Machine-learning estimates, not calculations

When As on C's site next to a vacancy of Si in zinc-blende SiC is calculated with ML-estimated HSE06, the binding energy (positive if they attract) (As_C(+1) + v_Si(-1) → As_C–v_Si(0)) is 3.09 eV.